- Cr4S3 (Pnnm, No. 58): ML-PBEsol elastic shear modulus 73 GPa